Surrogate-model predictions

Compound	Functional	Remark	Work of separation [J/m²]
magnesium(0001) with a TiRu(110) overlayer	ML-predicted r2SCAN+rVV10	-	2.83
vanadium(100) with a titanium carbide (100) overlayer	ML-predicted r2SCAN+rVV10	-	4.86
ilmenite-type calcium stannate (01-12) with a FeCo(110) overlayer	ML-predicted r2SCAN+rVV10	this method failed a lab check: work of separation	1.72
R-3c InBO3(10-14) on Imm2 SrSi6N8(010)	ML-predicted r2SCAN+rVV10	-	2.5
Fm-3m ZrN(100) on P42/mnm SnO2(101)	ML-predicted r2SCAN+rVV10	this method failed a lab check: work of separation	2.9
monoclinic molybdenum dioxide (100) with a Pd2B(110) overlayer	ML-predicted r2SCAN+rVV10	-	1.24
potassium hexachlorostannate (111) with a strontium zinc oxide (001) overlayer	ML-predicted r2SCAN+rVV10	-	0.74
lanthanum copper oxysulfide (001) with a HfIr3(111) overlayer	ML-predicted r2SCAN+rVV10	this method failed a lab check: work of separation	2.29
Ba3P14(010) with a dihafnium sulfide (10-12) overlayer	ML-predicted r2SCAN+rVV10	this method failed a lab check: work of separation	2.1
lithium sulfide (110) with a platinum(100) overlayer	ML-predicted r2SCAN+rVV10	this method failed a lab check: work of separation	1.83
4H silicon carbide (11-20) with a calcium tungstate (001) overlayer	ML-predicted r2SCAN+rVV10	-	2.39
aluminum titanate (010) with a Pt2Ge3(100) overlayer	ML-predicted r2SCAN+rVV10	this method failed a lab check: work of separation	0.89
magnesium iodide (0001) with a cubic cadmium sulfide (111)A overlayer	ML-predicted r2SCAN+rVV10	-	0.27
P63/mmc Ru(10-10) on I4/mcm Ta2Ni(110)	ML-predicted r2SCAN+rVV10	-	6.67
Pnnm NiSb2(010) on C2221 BaNb2O6(010)	ML-predicted r2SCAN+rVV10	this method failed a lab check: work of separation	0.59
beryllium(0001) bonded to calcium zirconate (001)	ML-predicted r2SCAN+rVV10	this method failed a lab check: a work of adhesion's change between two substrates	1.24
Fm-3m Au(110) on Fd-3m SrPd2(110)	ML-predicted r2SCAN+rVV10	-	2.5
Pm-3m ZrRu(110) on P4/mcc TaTe4(100)	ML-predicted r2SCAN+rVV10	-	1.74
TmAu(100) with a Nb4N5(100) overlayer	ML-predicted r2SCAN+rVV10	-	3.27
cadmium diphosphide (100) with a CaMg2As2(0001) overlayer	ML-predicted r2SCAN+rVV10	-	0.79
Nb3Au(100) with a silver(110) overlayer	ML-predicted r2SCAN+rVV10	-	2.92
barium stannate (100) with a rhombohedral germanium telluride (11-20) overlayer	ML-predicted r2SCAN+rVV10	-	1.03
lead tetrafluoride (001) with a cobalt monosilicide (110) overlayer	ML-predicted r2SCAN+rVV10	this method failed a lab check: work of separation	2.45
PtTe(0001) with a Ni3Sn4(100) overlayer	ML-predicted r2SCAN+rVV10	-	1.5
orthorhombic calcium stannate (010) with a lanthanum fluorosulfide (001) overlayer	ML-predicted r2SCAN+rVV10	-	1.33
zirconium nitride (100) with a vanadium monoboride (010) overlayer	ML-predicted r2SCAN+rVV10	-	2.81
Immm Ti3B4(001) on F-43m ScAuSn(110)	ML-predicted r2SCAN+rVV10	this method failed a lab check: work of separation	2.63
Fm-3m Pd(111) on C2/m Nb6C5(021)	ML-predicted r2SCAN+rVV10	-	3.66
Fd-3m Bi2Ir2O7(111) on P4/mmm FePt(101)	ML-predicted r2SCAN+rVV10	-	2.07
cerium(111) bonded to sodium tantalate (120)	ML-predicted r2SCAN+rVV10	this method failed a lab check: a work of adhesion's change between two substrates	1.89
calcium carbonate (10-11) with an YPt3(111) overlayer	ML-predicted r2SCAN+rVV10	this method failed a lab check: work of separation	0.9
copper disulfide (110) with a vanadium(110) overlayer	ML-predicted r2SCAN+rVV10	-	4.87